Estimates only: a machine-learned model predicted what each named method would give, and no value below is a calculation or measurement. Some random noise has been added.

The surrogate r2SCAN meta-GGA data give the best-site segregation energy for Mg on a host lattice site at the HfSiO4/Si(100) interface (remark: an idealized interface; a learned potential made the glass) as about -0.9 eV.
For a system consisting of the W/Ge(100) interface with Zn on the Ge sublattice (remark: an idealized interface), the surrogate r2SCAN meta-GGA segregation energy (best interface site versus semiconductor bulk, negative values favour pile-up) is -0.7 eV.
For substitutional B on the Si site at the junction of Ir2Si and Si(110) (remark: an idealized interface), surrogate r2SCAN meta-GGA gives the solute segregation energy (energy with the dopant at its preferred interface site less that with it in the semiconductor) as about -0.31 eV.
Density functional theory with surrogate r2SCAN meta-GGA puts the interface segregation energy (lowest-energy interface site minus semiconductor bulk site) for interstitial B at the plane of contact between NbSi2 (CrSi2 type) and Ge(110) (remark: an idealized interface) at -3.4 eV.
